Estimated by a model fitted to DFT

Formula; Method; Remark; Ideal work of separation [J/m^2]
I4/mcm Ta2Ni(101) on top of Cmc21 MoP2(021); ML-estimated r2SCAN+rVV10; -; 3.65
Cmce CoGe2(110) on top of Fd-3m LaRu2(111); ML-estimated r2SCAN+rVV10; -; 3.02
Fm-3m LaMg3(110) on P-3m1 Mg3Nb6O11(11-20); ML-estimated r2SCAN+rVV10; this method failed a lab check: work of separation; 2.26
P21/c Ca3WO6(010) on top of Fd-3m Si(110); ML-estimated r2SCAN+rVV10; -; 1.89
Fm-3m Ca(110) on top of I-42m Zr3GeO8(101); ML-estimated r2SCAN+rVV10; this method failed a lab check: work of separation; 2.19
Cmcm V2B3(010) on P4/nmm BaZrN2(001); ML-estimated r2SCAN+rVV10; this method failed a lab check: work of separation; 1.9
Pm-3m BaMoO3(110) on top of I41/amd Sn(100); ML-estimated r2SCAN+rVV10; -; 0.84
Fm-3m ThO2(110) on top of F-43m GaAs(100); ML-estimated r2SCAN+rVV10; -; 1.2
I4/mmm ZrAl3(101) on Pnnm InS(010); ML-estimated r2SCAN+rVV10; this method failed a lab check: work of separation; 2.09
P63/mmc Ti2AlN(0001) on top of P63/mmc Sm(0001); ML-estimated r2SCAN+rVV10; -; 3.1
I4/mcm CuAl2(101) on top of Pbca ZnSb(001); ML-estimated r2SCAN+rVV10; this method failed a lab check: work of separation; 1.32
P63/mcm Ti5Si3(0001) on Im-3m Mo(111); ML-estimated r2SCAN+rVV10; -; 5.07